Estimated by a model fitted to DFT

- hexagonal GaN (101̄0) with a PtCoO₂ (112̄0) overlayer: ML-predicted r2SCAN+rVV10 (remark: this method failed a lab check: work of separation) work of separation W_sep 2.06 J/m2
- Pt₆Si₅ (001) with a Tm (101̄1) overlayer: ML-predicted r2SCAN+rVV10 work of separation W_sep 4.27 J/m2
- Hf₂Si (101) with a HoMg (100) overlayer: ML-predicted r2SCAN+rVV10 work of separation W_sep 2.69 J/m2
- HfO₂ (001) (Pbca) with a ZnGeN₂ (100) overlayer: ML-predicted r2SCAN+rVV10 work of separation W_sep 1.83 J/m2